Q: What does ML-r2SCAN+rVV10 with HSE06 band edges give for chlorine at the sulfur position (Cl_S) in BaSnS₃ (No. 62) (in the growth that favours it most) (remark: further charges may be stable)?
A: The ΔHf (EF = E_VBM + Eg/2) is 0.03 eV.

Q: What does ML-r2SCAN meta-GGA give for Au₃AlN₄ (No. 31)?
A: The r2SCAN-calculated ε_inf is 9.5.

Task: estimate the ML-r2SCAN with HSE06 band edges result for fluorine at the sulfur position (F_S) in Sc₂S₃ (No. 2) (remark: further charges may be stable).
Answer: E(0/1+) - E_VBM 2.21 eV

Q: What does ML-r2SCAN meta-GGA give for BiAlWO₆ (No. 33)?
A: The valence-band hole effective mass is 1.86 m₀.

Q: What does ML-r2SCAN+rVV10 give for the (001) surface of NaBaP (Pnma)?
A: The γ_surf is 0.68 J m-2.

Q: What does ML-optB86b-vdW give for CsDyO₂ (No. 166) (remark: 4f levels left out)?
A: The predicted VBM–CBM gap is 2.79 eV.

Task: estimate the ML-r2SCAN+rVV10 result for Ni2HgTe3 (P-3m1).
Answer: ωp 3.12 eV

Q: What does ML-r2SCAN meta-GGA give for CaLaGa₃O₇ (No. 4)?
A: The predicted VBM–CBM gap is 3.94 eV.

Q: What does ML-r2SCAN meta-GGA give for LaInO3 (P63/mmc)?
A: The shear elastic modulus is 53 GPa.

Q: What does ML-r2SCAN meta-GGA give for a (100) slab of In₂WO₇ (No. 15) (from the bulk band edges)?
A: The ionisation energy is 7.45 eV.

Q: What does ML-r2SCAN with hybrid band edges give for amorphous In0.7Ti0.3O1N0.43 on 3C-SiC (remark: a learned potential made the glass; this method failed a lab check)?
A: The barrier height for electrons going from the semiconductor to the insulator is -0.48 eV.

Q: What does ML-r2SCAN meta-GGA give for melt-quenched amorphous SiSrON (29.3 at.% Si, 6.9 at.% Sr, 60.7 at.% O and 3.2 at.% N) (remark: a learned potential made the glass)?
A: The formation energy is -2.87 eV per atom.

Task: estimate the ML-HSE06 hybrid DFT result for BaP2O6 (P21/c).
Answer: electronic part of the relative permittivity (εel) 2.53

Task: estimate the ML-r2SCAN+U result for CoY₃W₄O₁₂ (No. 6).
Answer: electron band mass 11.5 m₀

Q: What does ML-r2SCAN+rVV10 give for K₆I₂BrCl₃ (No. 12)?
A: The formation enthalpy is -2.03 eV per atom.

Task: estimate the ML-r2SCAN meta-GGA result for Al3Ga20Ni4Rh9O4 (P3).
Answer: formation enthalpy -0.79 eV per atom